The following values are all machine-learning estimates of the named functional's results, rather than calculations or measurements. Some random noise has been added.

The association energy for neutral pair from neutral constituents (> 0 is attractive) that surrogate HSE06 assigns to the Cᵢ–Ruᵢ complex in diamond cubic silicon (Fd-3m) is 1.3 eV.
Q: What is the surrogate HSE06 binding energy (energy released on pairing) for neutral pair from neutral constituents for C on Si's site next to interstitial Pd in zinc-blende SiGe (F-43m, an ordered alloy)? A: 0.32 eV.
Turning to Si at a substitutional site paired with vanadium at a substitutional site in germanium, the surrogate HSE06 pair binding energy (> 0 is attractive) for neutral defects amounts to about 0.2 eV.
Evaluating the interstitial-to-cluster binding energy for the defect in α-Ge made by adding interstitial Ru to the vacancy-dopant cluster AsV (remark: all defects neutral) with surrogate HSE06 gives about 3.74 eV.
As for a vacant site bordered by four P in substitutional positions in diamond cubic Si (Fd-3m) after capturing the vanadium interstitial (remark: all defects neutral), the interstitial trapping energy with surrogate HSE06 comes out at about 2.5 eV.
